Estimates, from a fitted model

Columns: ML-estimated Debye temperature [K]; ML-estimated bulk modulus B [GPa]; ML-estimated elastic modulus [gigapascals]; ML-estimated melting temperature [K]; ML-estimated linear thermal expansion coefficient [10⁻⁶/K]
HfAl1.94Zn1.06 415 110 188 1582 13
Nb₂₀.₄Ru₅.₆₈Co₀.₀₂Ge₃.₉ 410 223 267 2181 7.5
MnBeTeSe2 228 39.1 51 1204 14
FeS₆V₂Y₂ 348 84 104 1586 13
CaInNi₄ 320 122 133 1362 14
Li₂MgTi 393 34.4 44.8 807 24
GdDyHoNi₃ 225 75 80 1311 13
KMg4P3 386 38.9 58 1534 18
HoNiGe 314 114 153 1757 13
CsCo₂Bi₂ 140 26.8 38.5 1007 22
Ba₀.₇₉Sr₀.₂₁Pb₃ 129 34.2 44.6 1008 21
LiFe2P2H5O11 510 69 92 877 11
Na2MnH2OF5 352 39.7 46.1 752 23
Ga₀.₇₅Al₀.₂₅Se [P6̄m2, hexagonal] 213 31.5 46.5 1219 10
MgIn4Se2.1S4.9 232 49.5 54 1312 10
CeGa3 277 81 115 1455 15
Mn3Si2Sb6 251 54 76 1002 14
LaNi₂Ge₁.₉P₀.₁ 306 108 115 1605 14
BiAsRh 289 123 159 1257 10
DyCoSi₃ 450 122 183 1583 11
RhAl₅ 463 113 161 1305 14
Ag₂SiP₂ 262 82 86 1169 14
Sb₇O 184 42.4 55 685 15
CuRh2Se3.29Te0.71 193 92 67 1191 10